Neural-network predictions (not first-principles results).

| crystal | theory | remark | barrier height for electrons going from the first layer to the second layer [eV] |
|---|---|---|---|
| Si0.8125Ge0.1875/Si on Ge(001) | ML-HSE06+SOC | this method failed a lab check | -0.1 |
| interface of In0.25Ga0.75As0.1875Sb0.8125 with GaSb0.625As0.375 grown on InSb(001) | ML-HSE06+SOC | this method failed a lab check | -0.1 |
| Ge/Hg0.125Zn0.6875Cd0.1875S on Ge(001) | ML-HSE06+SOC | this method failed a lab check | -0.2 |
| GaAs0.75Sb0.25/In0.875Ga0.125P on In0.125Al0.875Sb(001) | ML-HSE06+SOC | this method failed a lab check | 0.3 |
| interface of Al0.0625Ga0.9375As0.0625Sb0.9375 with Al0.375In0.625As grown on GaSb(001) | ML-HSE06+SOC | this method failed a lab check | -0.4 |
| interface of Al0.75Ga0.25As0.8125P0.1875 with AlP grown on GaAs(001) | ML-HSE06+SOC | this method failed a lab check | -0.5 |
| interface of Ga0.3125In0.6875Sb with In0.8125Al0.1875As0.875P0.125 grown on CdS0.25Te0.75(001) | ML-HSE06+SOC | this method failed a lab check | -0.4 |
| interface of MgS with Ge0.53125Si0.46875 grown on InP(001) | ML-HSE06+SOC | this method failed a lab check | -0.9 |
| interface of Ga0.5625In0.4375P with CdSe0.9375S0.0625 grown on Zn0.9375Cd0.0625Se(110) | ML-HSE06+SOC | this method failed a lab check | -0.6 |
| interface of Mg0.6875Cd0.3125S with Ge0.4375Si0.5625 grown on Ge0.9Sn0.1(001) | ML-HSE06+SOC | this method failed a lab check | -0.4 |
| interface of AlP0.125As0.875 with Ga0.1875Al0.8125Sb grown on Al0.0625Ga0.9375Sb(001) | ML-HSE06+SOC | this method failed a lab check | 0.8 |
| InP/GaAs0.875Sb0.125 on InP(001) | ML-HSE06+SOC | this method failed a lab check | -0.1 |
| interface of InAs0.375P0.3125Sb0.3125 with In0.5625Al0.4375As0.5625Sb0.4375 grown on GaAs0.0625Sb0.9375(001) | ML-HSE06+SOC | this method failed a lab check | 0.5 |
| interface of GaP0.0625As0.9375 with AlP0.6875As0.3125 grown on GaAs(110) | ML-HSE06+SOC | this method failed a lab check | -0.1 |
| interface of In0.3125Ga0.6875As0.5625Sb0.4375 with In0.625Al0.375As0.1875P0.8125 grown on InP(110) | ML-HSE06+SOC | this method failed a lab check | 0.2 |
| interface of In0.625Al0.375As0.9375Sb0.0625 with MgSe grown on InP(001) | ML-HSE06+SOC | this method failed a lab check | 0.6 |
| interface of In0.8125Ga0.1875As0.6875P0.3125 with CdSe grown on InP(001) | ML-HSE06+SOC | this method failed a lab check | 0.0 |
| interface of Al0.75In0.25Sb with InAs grown on GaSb(110) | ML-HSE06+SOC | this method failed a lab check | -1.3 |
| interface of In0.6875Al0.3125As0.1875P0.8125 with GaP0.6875As0.3125 grown on AlAs0.25P0.75(110) | ML-HSE06+SOC | this method failed a lab check | 0.4 |
| In0.0625Al0.125Ga0.8125As0.3125Sb0.6875/AlSb on AlAs0.25Sb0.75(001) | ML-HSE06+SOC | this method failed a lab check | 0.5 |
| interface of In0.1875Al0.25Ga0.5625As with GaP grown on AlAs0.9375P0.0625(001) | ML-HSE06+SOC | this method failed a lab check | -0.1 |
| interface of Cd0.9375Mg0.0625S0.5625Te0.4375 with In0.3125Al0.6875As0.75Sb0.25 grown on GaSb(001) | ML-HSE06+SOC | this method failed a lab check | 0.4 |
| interface of InAs with In0.1875Al0.8125As0.3125Sb0.6875 grown on InP(001) | ML-HSE06+SOC | this method failed a lab check | 1.1 |
| InAs0.375P0.625/GaAs0.625Sb0.375 on InP(110) | ML-HSE06+SOC | this method failed a lab check | 0.1 |